{"compound": "La3Pd2Ba9", "space_group": "Immm, #71", "method": "ML-r2SCAN", "ρ [g/cm^3]": 4.44}
{"compound": "VPt2Al8", "space_group": "C2/m", "method": "ML-r2SCAN", "ρ [g/cm^3]": 6.38}